# Machine-learning estimates (not calculations)

| crystal | symmetry | system | theory | remark | result |
|---|---|---|---|---|---|
| a-Ca0.9Mg0.1O/Si heterojunction | - | - | ML-r²SCAN with hybrid band edges | a learned potential made the glass; this method failed a lab check | CBO (Ca0.9Mg0.1O1 relative to Si) 1.16 eV |
| ZrHfN | I41md | - | ML-r²SCAN, quasi-harmonic to first order | - | average linear CTE at 300 K (r2SCAN) 5.1 ×10⁻⁶ K⁻¹ |
| Tb3Cd8 | R-3m | (11-20)-oriented surface | ML-r2SCAN | - | work function Φ 3.98 eV |
| Ta0.45Ti0.33Pb0.22O2 glass | - | - | ML-r²SCAN with HSE06's shift | a learned potential made the glass; this method failed a lab check | estimated Tauc-plot optical bandgap 4.04 eV |
| NbIr4Al5 | P4/mmm | (110)-oriented surface | an ML model of the study of adsorption in HSE06+D4 (starting from r²SCAN's structures) | - | HSE06-D4 E_ad of F -1.58 eV |
| SrPdCuAs2 | I-4m2 | - | ML-r2SCAN | - | estimated electronic band gap 0.00 eV |
| Rh2Sb on ZnSe (001) | - | - | ML-r²SCAN with HSE06 band edges | this method failed a lab check | n-type barrier height 1.34 eV |
| ZrSn2O6 | P-31m | interstitial Ca | an ML model of the study of a defect (r²SCAN, against HSE06's band edges, with one trapped carrier's self-interaction removed) | further charges may be stable | ΔE_f of the defect at midgap under optimal growth conditions for its formation 0.65 eV |